Surrogate-model predictions for known or invented materials:

Formula & Space group & Method & Vibrational Helmholtz free energy at 50 K [meV/atom] \\
\hline
AsCa14F20K3Se7 & I4/mmm & ML-r²SCAN+rVV10 & 40.1 \\